Estimates, from a fitted model

# ML-estimated E_g [electron volts]
Ba₄SbAsS: 0.97
RbNdZnSe₃: 2.48
LaCd4B3O10: 3.75
RbAlCl₄: 7.31
GaSbSe₃: 1.62
BaCoBi2O5: 1.93
CaAg2SnSe4: 1.29
Na₀.₉₃K₀.₀₇Ag₂PS₄ [I4̄2m]: 2.91
F₃NaSr: 10.41
Ba₃SiTe₃Mo₃O₂₀: 3.42
RbSm2PS7: 2.83
Sb₁.₈Bi₀.₂₄S₂.₇₆O₀.₂: 1.49
LiMg₀.₉Ni₀.₁As: 1.06
Te₀.₈₅W₀.₁₅O₂: 3.44
Li₀.₃₂Zn₀.₅Ge₁.₅Ga₀.₆₈N₃: 3.29
SiC₀.₉₄N₀.₀₆: 2.69